Estimated by a model fitted to DFT

formula	method	remark	work of separation [J/m²]
R-3 BaSnF6(01-12)/Fm-3m CdO(100)	ML-r2SCAN+rVV10	-	0.4
P63/mmc Mg(0001) on P-6m2 MoP(0001)	ML-r2SCAN+rVV10	-	3.4
Al(001) on SiO2(001) (α-cristobalite structure)	ML-r2SCAN+rVV10	this method failed a lab check: a work of adhesion's change between two substrates	1.8
P21/c MoO2(010) on Fm-3m HfO2(111)	ML-r2SCAN+rVV10	this method failed a lab check: work of separation	1.6
Fd-3m C(110)/P-3m1 Nd2O2Se(0001)	ML-r2SCAN+rVV10	-	1.7
I4/mcm W5Si3(110)/Cmcm TiSi2(010)	ML-r2SCAN+rVV10	-	4.1
Ce(111) on YTaO4(−111) (M′-fergusonite structure)	ML-r2SCAN+rVV10	this method failed a lab check: a work of adhesion's change between two substrates	1.6
P4_2/mnm CrO2(110)/R-3m PdCoO2(01-12)	ML-r2SCAN+rVV10	-	1.9
P4/mmm FePt(001)/P-3m1 AgScSe2(10-12)	ML-r2SCAN+rVV10	this method failed a lab check: work of separation	2.3
P4/mmm CoPt(101)/Fm-3m BaO(100)	ML-r2SCAN+rVV10	this method failed a lab check: work of separation	0.9
I4_1md TaP(001)/I4/mmm Gd2BiO2(103)	ML-r2SCAN+rVV10	-	3.1
P6_3/mmc Be(10-11)/P4_2/mnm V8N(100)	ML-r2SCAN+rVV10	-	4.8
I4/mmm KAgO(101)/P2/c YTaO4(001)	ML-r2SCAN+rVV10	-	0.7
Pnma Ru2Si(010)/F-43m GaP(110)	ML-r2SCAN+rVV10	this method failed a lab check: work of separation	2.8
Im-3m Nb(110)/Pm-3m Sc3InN(110)	ML-r2SCAN+rVV10	-	2.4
Ca(001)/fluorite-type BaF2(111)	ML-r2SCAN+rVV10	this method failed a lab check: a work of adhesion's change between two substrates	0.7
Fm-3m Cu(100) on I4/mmm WSi2(110)	ML-r2SCAN+rVV10	-	3.5
I4/m Ti5Te4(100)/Fm-3m Rb2TeCl6(110)	ML-r2SCAN+rVV10	this method failed a lab check: work of separation	0.6
Pca2_1 ZrO2(210)/P-3m1 MgBe2N2(0001)	ML-r2SCAN+rVV10	-	1.3
Pm-3m NbRh3(111)/R-3c RhF3(01-12)	ML-r2SCAN+rVV10	this method failed a lab check: work of separation	2.1
P6/mmm NdGa2(10-11)/Im-3m W(110)	ML-r2SCAN+rVV10	-	3.5
Ru(0001)/fluorite-type CoSi2(111)	ML-r2SCAN+rVV10	this method has passed no lab check, and failed one on pairs that react	4.6
I4/mcm Ta2Si(211)/Cmcm ZrSi(010)	ML-r2SCAN+rVV10	-	3.4
P6/mmm LaZn5(10-10)/P6_3/mmc Cd(0001)	ML-r2SCAN+rVV10	-	1.6
P4/mmm TiAlN2(001) [rock salt (100)]/Fm-3m TbTe(100)	ML-r2SCAN+rVV10	-	1.1
P6_3/mmc Mg(10-11)/Pm-3n Mo3Ge(100)	ML-r2SCAN+rVV10	-	2.5
Tl(0001)/spinel-type ZnGa2O4(001)	ML-r2SCAN+rVV10	this method failed a lab check: a work of adhesion's change between two substrates	0.9
CuPd(110)/Al-terminated aluminium diboride-type AlB2(0001)	ML-r2SCAN+rVV10	this method has passed no lab check, and failed one on pairs that react	4.1
Fm-3m Al(111)/Pm-3m SmRh(100)	ML-r2SCAN+rVV10	-	4.1
P6/mmm TiB2(0001)/P4_2/mnm GeO2(100)	ML-r2SCAN+rVV10	this method failed a lab check: work of separation	5.1
P63/mmc Be(0001) on I4/m Nb4N5(100)	ML-r2SCAN+rVV10	-	2.5
Pm-3m VTc(110)/Fm-3m ZrB12(110)	ML-r2SCAN+rVV10	-	5.8